Machine-learning estimates, not calculations

formula & system & functional & remark & result \\
\hline
monoclinic HfO2 & complex of substitutional Si on the O sublattice and Ta in place of one Hf atom & estimated HSE06 & shallow levels aren't counted & transition level above valence band (+1/0) 3 eV \\
α-Al2O3 & Fe in place of one Al atom paired with Ge at an Al site & ML-predicted HSE06 & shallow levels aren't counted & E_C − ε(+3/+2) 8.08 eV \\